Estimated by a model fitted to DFT

At the ML-predicted r²SCAN+rVV10 level, hexagonal BaAg$_{5}$(10-10) deposited on orthorhombic RuGa$_{2}$(010) (remark: this method failed a lab check: work of separation) shows a work of separation per unit area of 2.13 J/m2.